Surrogate-model predictions (not first-principles results):

rhombohedral NaHoSe₂ (R3̄m)
functional: ML-r²SCAN
remark: 4f levels left out
predicted band gap: 2.28 eV

tetragonal BaCa₂Zn₃Te₂O₁₂ (I4₁/acd)
functional: ML-r²SCAN
static permittivity: 12.0

Zn4ReGa3 (I4/mmm), (101) surface
functional: ML-r²SCAN
surface energy: 1.02 J/m²

amorphous boron lanthanum zirconium oxynitride (B₀.₄₆La₀.₃₂Zr₀.₂₂O₀.₆₄₄N₀.₆₄₄)
functional: ML-r2SCAN+rVV10
remark: a learned potential made the glass
Young's modulus: 87 GPa

CuPd(110) on SnO(001) (litharge structure)
functional: ML-r2SCAN+rVV10 with HSE06 band edges
electron barrier: -0.18 eV

Na₂PtO₂(001)/ZnGeAs₂(110) interface
functional: ML-r2SCAN+rVV10 with HSE06 band edges
valence offset (film less substrate): -0.11 eV

tetragonal ScGa₃Cu₄O₈ (P4), Cl_O
functional: ML-HSE06
remark: further charges may be stable
transition level above valence band (+1/0): 2.23 eV

tetragonal TaAl₁₃Pd₆ (P4/m), (110) surface plane
functional: ML-r²SCAN
work function: 4.28 eV

Cs2Y2Ti3O10 (C2/c), Ti and Y on each other's sites, charge: 0
functional: ML-r2SCAN+U
energy to exchange two nearby atoms: 1.82 eV

monoclinic Rb₆H₅I (C2/m), (201̄) surface plane
functional: ML-r2SCAN+rVV10
surface energy: 0.24 J/m²

Pd(100)/Bi₂SiO₅(100) interface
functional: ML-r2SCAN+rVV10 with HSE06 band edges
remark: this method failed a lab check
electron barrier: 1.39 eV

tetragonal ordered BeSn₀.₅Si₀.₅As₂ (I4̄), Vac_Si
functional: ML-r2SCAN with HSE06 band edges
remark: further charges may be stable
transition level above valence band (0/-1): 1.18 eV

GaAl2Sb3 (Cmc21)
functional: ML-r2SCAN+rVV10
bulk modulus: 56 GPa

MgTaZn4 (F-43m), (111) surface
functional: ML-r²SCAN
surface energy: 1.50 J/m²

Hg3CdTe4 (P-43m), interstitial S
functional: an ML model of the study of a defect (r2SCAN+rVV10, against HSE06's band edges)
remark: further charges may be stable
defect's formation energy in mid-gap, under the growth that favours it: 1.49 eV

amorphous silicon aluminum strontium oxynitride (Si₀.₄₈Al₀.₂₈Sr₀.₂₄O₁.₁₅₈N₀.₃₀₈)
functional: an ML model of a learned potential
density: 3.18 g/cm³

V2Cl3F (C2/m)
functional: ML-HSE06
predicted band gap: 4.16 eV

rhombohedral SrGa₉Cu₉Ni₁₅Sn₆ (R3)
functional: ML-r²SCAN
plasma frequency: 3.36 eV

KLaS₂(101̄4)/CuInS₂(110) interface
functional: ML-r2SCAN+rVV10 with HSE06 band edges
valence offset (film less substrate): -1.23 eV

O impurity in HCP Co at T = 650 K
functional: ML-r²SCAN
free energy of segregation to grain boundaries: -0.88 eV

3C-aluminum nitride, S_N
functional: ML-HSE06
remark: further charges may be stable
transition level above valence band (+1/0): 4.50 eV

bilayer PdI2O6
functional: ML-r2SCAN+rVV10
remark: this method failed a lab check
work of separation: 0.803 J/m²

IrSbS4 (C2/m)
functional: ML-r2SCAN+rVV10
remark: without LO-TO splitting
top optical phonon: 362 cm⁻¹

Hf2As (I4/mmm), (001) surface
functional: ML-r²SCAN
adsorption energy of H by r2SCAN: -0.47 eV

Li3NbO4 (I-42m)
functional: ML-r2SCAN, quasi-harmonic to first order
mean linear thermal expansion at 300 K by r2SCAN: 15.2 10⁻⁶/K

tetragonal Zn₄Pt₅ (I4/mmm), (211) surface plane
functional: an ML model of the study of adsorption in HSE06+D4 (starting from r2SCAN's structures)
adsorption energy of Cl by HSE06+D4: -1.28 eV

Ni3Ir8 (C2/m), (113) surface
functional: ML-r²SCAN
surface energy: 2.33 J/m²

orthorhombic lithium triniobate (Cmcm), N_O
functional: ML-r2SCAN with HSE06 band edges
remark: further charges may be stable
transition level above valence band (+1/0): 1.06 eV

interface between MoIr₃ and CdSe(0001̄)
functional: ML-r2SCAN with HSE06 band edges
remark: this method failed a lab check
electron barrier: 0.24 eV

AlAsP (56.25% P)/ZnSSe (68.75% Se) heterojunction on GaAs(110)
functional: ML-HSE06+SOC
remark: this method failed a lab check
electron barrier from the first layer into the second: -0.07 eV

orthorhombic PdAu₅ (Cmmm)
functional: ML-r²SCAN
shear modulus: 25.5 GPa

amorphous Co₀.₄₈Fe₀.₄₆B₀.₀₆ alloy
functional: ML-r²SCAN
remark: a learned potential made the glass
formation energy: 0.06 eV/atom